Properties predicted by machine learning:

ML-r2SCAN run on Pt3AuZn8 (space group I4/mmm) finished: G-modulus = 31.3 GPa